Properties predicted by machine learning for known or invented materials (not simulated directly)

Compound & Symmetry & Functional & Hole effective mass mh* [mₑ] \\
\hline
BrH₄RbCl₄ & No. 88 & ML-r2SCAN+rVV10 & 8.1 \\
CaPdB₂O₆ & No. 148 & ML-DFT (r2SCAN) & 2.84 \\